Rough figures, taken from calculations and perturbed at random

wurtzite GaN, In on Ga's site next to In on Ga's site | approximate HSE06 | charge-conserving binding energy for In_Ga(0) + In_Ga(0) → In_Ga–In_Ga(0): -0.21 eV
alpha-Al2O3 (R-3c), Hf on Al's site next to N on O's site | approximate HSE06 | binding energy (positive if they attract) (between neutral defects): 5.21 eV
β-Ga2O3 (C2/m), nearest-neighbour configuration of a single Zr atom replacing Ga and substitutional Al on the Ga site | approximate HSE06 | complex binding energy, Al_Ga(0) + Zr_Ga(+1) → Al_Ga–Zr_Ga(+1): 0.38 eV
monoclinic ZrO2, nearest-neighbor pair of Y on the Zr site and a Ti_Zr substitution | approximate HSE06 | neutral-state association energy: 0.62 eV
wurtzite AlN, N monovacancy as a nearest neighbour of Be at a site normally held by Al | approximate HSE06 | energy released by the reaction Be_Al(0) + v_N(+1) → Be_Al–v_N(+1): 2.24 eV
bulk 2H-WS2, C on S's site next to Ta on W's site | approximate HSE06 | reaction energy gain for C_S(0) + Ta_W(-1) → C_S–Ta_W(-1): 0 eV
α-quartz SiO2, S_O substitutional defect and the Na_i defect on neighbouring sites | approximate HSE06 (remark: S_O–Na_i(+3) may not be converged; the host may rearrange around S_O–Na_i(+3); S_O(+2) may not be converged; the host may rearrange around S_O(+2)) | pair binding energy at total charge +3: -1.71 eV
diamond cubic Si (Fd-3m), complex of As on the Si sublattice and the B-on-Si substitution at nearest-neighbour separation | approximate HSE06 | Fermi-level-dependent binding energy at the conduction band's bottom: -0.01 eV